| formula | space group | theory | result |
|---|---|---|---|
| OsSi$_{2}$P$_{4}$ | Pc | ML-r²SCAN | electronic permittivity by r2SCAN 14.5 |
| chromium(III) chloride | R$\bar{3}$ | ML-r2SCAN+U+rVV10 and HSE06 | electronic permittivity 3.73 |
| Hf$_{2}$(OsN$_{2}$)N$_{2}$ | P$\bar{3}$m1 | ML-r²SCAN | electronic permittivity by r2SCAN 13.8 |
| K$_{3}$AsO$_{3}$ | P2$_{1}$3 | ML-HSE | electronic permittivity 2.56 |
| ordered LiMg$_{0.5}$Cd$_{0.5}$P | I$\bar{4}$2d | ML-r²SCAN | electronic permittivity by r2SCAN 7.71 |
| manganese tellurite | Pnma | ML-r²SCAN | electronic permittivity by r2SCAN 4.94 |
| TeO3 | R-3c | ML-r²SCAN | electronic permittivity by r2SCAN 4.56 |
| BiAlIrO$_{6}$ | P$\bar{3}$1c | ML-HSE | electronic permittivity 10.2 |
| BeFe2O4 | P21/c | ML-HSE | electronic permittivity 4.40 |
| AgY$_{4}$O$_{6}$F | C2 | ML-r²SCAN | electronic permittivity 3.89 |
| Na$_{2}$Mg$_{2}$Al(PO$_{4}$)$_{3}$ | Cmm2 | ML-r²SCAN | electronic permittivity 2.47 |
| Pr$_{2}$HfZr$_{2}$Ti$_{3}$O$_{15}$ | P2 | ML-HSE | electronic permittivity 4.61 |